Surrogate-model predictions for materials that may not exist

With ML-r²SCAN and r²SCAN+rVV10, we obtain for CuZnBeGaS4 (P-1) an ε_s of 9.

With ML-r²SCANh, we obtain for NaV(HPO4)2 (C2/c, No. 15) an ε_s of 7.

Calculations on AgInGa4S8 (C2, No. 5) with ML-r²SCAN and r²SCAN+rVV10 yield an ε_s of 9.

With ML-r²SCAN and r²SCAN+rVV10, we obtain for ZrOSe (P4/nmm, No. 129) an ε_s of 22.

With ML-r²SCAN, with HSE06's ε∞, we obtain for BaTaSbO6 (P312) an ε_s of 13.

Calculations on Cs3MnCrO8 (R3m, No. 160) with ML-r2SCAN meta-GGA yield an ε_s of 7.

With ML-r2SCAN meta-GGA, we obtain for LaGdO2Te (I4mm, No. 107) an ε_s of 25.

Calculations on Hg4BeSe5 (I-4, No. 82) with ML-r²SCAN+U and PBEsol+U yield an ε_s of 24.

With ML-r²SCAN and r²SCAN+rVV10, we obtain for AsO2F (P212121) an ε_s of 8.

With ML-r2SCAN meta-GGA, we obtain for MgTiNb2O8 (P2, No. 3) an ε_s of 33.

With ML-r²SCAN+U and HSE06, we obtain for BiGeVO5 (P-1, No. 2) an ε_s of 19.

With ML-r²SCAN and r²SCAN+rVV10, we obtain for P2TeS6 (R3) an ε_s of 23.

Calculations on Ni2PtTiO6 (R3, No. 146) with ML-r²SCAN+U and HSE06 yield an ε_s of 16.

With ML-r2SCAN meta-GGA, we obtain for AlSb(BO3)2 (R-3, No. 148) an ε_s of 24.

With ML-r²SCAN+U and HSE06, we obtain for MnGe2F6 (P42/mnm) an ε_s of 17.

With ML-r2SCAN meta-GGA, we obtain for AcScGeO5 (C2/c, No. 15) an ε_s of 18.

With ML-r²SCAN0, we obtain for SrVO3F (P-62m, No. 189) an ε_s of 13.

With ML-r²SCAN+U, with HSE06's ε∞, we obtain for Ca2Sn3O8 (R-3m) an ε_s of 9.

Calculations on PtTiO4 (Cmmm, No. 65) with ML-HSE06 hybrid DFT yield an ε_s of 33.

Calculations on Na2RaSnS4 (I-42m, No. 121) with ML-r²SCAN and r²SCAN+rVV10 yield an ε_s of 9.

With ML-r2SCAN meta-GGA, we obtain for ScAlTe3 (Pcca) an ε_s of 13.

With ML-r²SCAN+U and HSE06, we obtain for BaSr(SeO4)2 (R-3, No. 148) an ε_s of 10.

With ML-r²SCANh, we obtain for SrHfV2WO11 (Cc, No. 9) an ε_s of 16.

Calculations on Mg4Ge3O10 (I4/mmm) with ML-r²SCAN+rVV10 yield an ε_s of 16.

With ML-r²SCANh, we obtain for Ca2CdO4 (I41/amd) an ε_s of 10.

Calculations on Ba2HfSnO6 (Fm-3m) with ML-r²SCANh yield an ε_s of 22.

Calculations on LiGaSn2O6 (C2/c, No. 15) with ML-r2SCAN meta-GGA yield an ε_s of 11.

With ML-r²SCAN+U and HSE06, we obtain for Rb2NaVCl6 (Fm-3m, No. 225) an ε_s of 7.

With ML-r²SCANh, we obtain for LiAlSeS (Cc) an ε_s of 7.

With ML-r²SCAN and r²SCAN+rVV10, we obtain for NaCdP (Pnma, No. 62) an ε_s of 19.

Calculations on LuHfO3 (P-31m, No. 162) with ML-r2SCAN meta-GGA yield an ε_s of 18.

With ML-r²SCAN+U and PBEsol+U, we obtain for Dy6Ta2Fe3AsO21 (P3m1) an ε_s of 28.